Output of a DFT surrogate:

Calculations on trigonal GeSi$_{2}$As (space group P$\bar{3}$m1, trigonal) with ML-G0W0 with spin-orbit coupling yield a predicted E$_{gap}$ of 0.97 eV.